Values estimated by a neural network for possibly hypothetical materials:

* (112) Nb2ScY4 surface in I4/mmm: ML-PBEsol work function φ 3.18 eV
* In4Se3S in P-6m2: ML-HSE06+D3 predicted band gap 1.20 eV
* Ga18Pt4Ti15Zr6 in P1: ML-r2SCAN E_f -0.67 eV/atom
* Nb2O41Sb24 in P222: ML-HSE06 predicted band gap 2.94 eV
* amorphous Si72Ta28 at 2.167 g/cm³: ML-r²SCAN+rVV10 (remark: a learned potential made the glass) Young modulus 137 GPa
* AgAl2Cl8Ga in R-3: ML-r²SCAN+rVV10 predicted band gap 4.14 eV
* CoRu in Pmma, neutral cobalt monovacancy, Co-rich: ML-r2SCAN E_form 1.89 eV
* amorphous SiNaBiBON (28.9 at.% Si, 4.5 at.% Na, 4.1 at.% Bi, 3.7 at.% B, 32.3 at.% O and 26.4 at.% N): ML-r²SCAN+rVV10 (remark: a learned potential made the glass) volumetric mass density 3.22 g/cm^3
* Cl4LiLu in P2/c: ML-HSE06 predicted band gap 6.40 eV
* (001) GaPd4Rh3 surface in P4/mmm: ML-r2SCAN work function φ 4.63 eV
* (10-1) F3Mg surface in C2/c, from the bulk band edges: ML-HSE06 IP 11.31 eV
* CaO7Te3 in P-42m: ML-r2SCAN ε_∞ (r2SCAN) 4.04